Machine-learning estimates, not calculations

Calculations on the CuAlO2(01-12) [R-3m]/Ba2ZrO4(001) [I4/mmm] interface with ML-r2SCAN+rVV10 yield a work of separation of 1 J/m². With ML-r2SCAN+rVV10, we obtain for the Hf-terminated SrHfO3(010) (orthorhombic perovskite structure)/Os(0001) interface (remark: this method failed a lab check: a work of adhesion's change between two substrates) a work of separation of 1.6 J/m². Calculations on the HfSi(110) [Pnma]/Cu3TaSe4(100) [P-43m] interface with ML-r2SCAN+rVV10 (remark: this method failed a lab check: work of separation) yield a work of separation of 1.3 J/m². With ML-r2SCAN+rVV10, we obtain for the W(111) [Pm-3n]/TiSi2(001) [Fddd] interface a work of separation of 5.2 J/m². Calculations on the Ru2B3(10-12) [P6_3/mmc]/TaRu(110) [P4/mmm] interface with ML-r2SCAN+rVV10 yield a work of separation of 4.9 J/m². Calculations on Fm-3m PbTe(100) on R-3c NdAlO3(01-12) with ML-r2SCAN+rVV10 yield a work of separation of 0.7 J/m². With ML-r2SCAN+rVV10, we obtain for the ZrRu(110) [Pm-3m]/CuInS2(110) [I-42d] interface (remark: this method failed a lab check: work of separation) a work of separation of 2.5 J/m². Calculations on the HfGeO4(001) (scheelite structure)/Ca(111) interface with ML-r2SCAN+rVV10 (remark: this method failed a lab check: a work of adhesion's change between two substrates) yield a work of separation of 3.2 J/m². Calculations on the CoGa(110) [Pm-3m]/Fe(100) [Im-3m] interface with ML-r2SCAN+rVV10 yield a work of separation of 3.8 J/m². Calculations on the ScB2(10-11) [P6/mmm]/AcOBr(001) [P4/nmm] interface with ML-r2SCAN+rVV10 (remark: this method failed a lab check: work of separation) yield a work of separation of 0.4 J/m². Calculations on the NiSi2(110) (fluorite structure)/La(111) interface with ML-r2SCAN+rVV10 (remark: this method has passed no lab check, and failed one on pairs that react) yield a work of separation of 2.8 J/m². Calculations on the Li3P(0001) [P6_3/mmc]/Na2Se(111) [Fm-3m] interface with ML-r2SCAN+rVV10 yield a work of separation of 0.5 J/m².